Predictions of a model fitted to DFT for materials that may not exist

1. interface between crystalline Mo3HfC4 and a-ZrO2, interfacial oxygen 2 nm⁻²: ML-DFT (r2SCAN) (remark: a learned potential made the glass) work of separation W_sep without relaxation 3.51 J/m^2
2. In0.25Al0.75N/AlN on GaN(10−10): ML-HSE06 + SOC (remark: this method failed a lab check) valence band offset Ev(In0.25Al0.75N) − Ev(AlN) 0.37 eV
3. Sn7SiO16 (space group R-3c), neutral O monovacancy, μ_O at the O-rich limit: ML-DFT (r2SCAN) ΔEf 4.15 eV
4. monolayer PdS2 on TaN(100): ML-r2SCAN+rVV10 with HSE06 band edges (remark: this method failed a lab check) Schottky barrier height for electrons 0.97 eV
5. non-crystalline Al–Ti–Sr–Hf–O (23.4 at.% Al, 7.8 at.% Ti, 5.5 at.% Sr, 2.3 at.% Hf and 60.9 at.% O): ML-r2SCAN with HSE06's shift (remark: a learned potential made the glass; this method failed a lab check) predicted band gap energy by the Tauc method 4.59 eV
6. HgMgTe2 (space group Pmn21), (120) surface: ML-DFT (r2SCAN) surface energy γ 0.23 J/m^2
7. Y3Co3Zr (space group P4mm): ML-DFT (r2SCAN) formation energy -0.10 eV per atom
8. β-Al1.25In0.5Ga0.25O3/β-Ga1.5Al0.5O3 interface on β-Al0.75In0.25GaO3(001): an ML model of a dielectric-dependent hybrid + SOC (remark: this method failed a lab check) conduction band offset Ec(β-Al0.5Ga1.5O3) − Ec(β-Al1.25In0.5Ga0.25O3) -0.07 eV
9. non-crystalline Hf–La–Bi–O (16.2 at.% Hf, 15.4 at.% La, 5.1 at.% Bi and 63.2 at.% O): ML-r2SCAN+rVV10 (remark: a learned potential made the glass) Young's modulus (Y) 93 GPa
10. InGaO3(0001)/tetragonal GeO2(100) heterojunction: ML-r2SCAN+rVV10 with HSE06 band edges valence band offset Ev(InGaO3) − Ev(GeO2) 0.21 eV
11. In2SiO (space group R-3m): ML-hybrid DFT (HSE06) predicted band gap Eg 0.00 eV
12. MgRhO(BO3) (space group Pnma), (210) facet: ML-r2SCAN+U surface energy γ 1.47 J/m^2
13. niobium oxide phosphate (space group P-4m2): ML-DFT (r2SCAN) predicted band gap Eg 2.94 eV
14. Ba4AsP2 (space group I-42d): ML-r2SCAN+rVV10 B0 35.9 GPa
15. B15C24N13 (space group P-6), 300 K: ML-r2SCAN+rVV10 isotopically pure lattice thermal conductivity 174 W m-1 K-1
16. Pt3Ta on amorphous Al2O3: ML-DFT (r2SCAN) (remark: a learned potential made the glass) work of separation W_sep without relaxation 1.69 J/m^2